Approximate values from a learned model for real and hypothetical materials

Calculations on Sn4Cr2ZrBaGe3 (Cmmm) with ML-r²SCAN yield a B_0 of 63 GPa.
With ML-r²SCAN, we obtain for the (110) surface of WCr3O12 (I23) an ionization energy of 8.78 eV.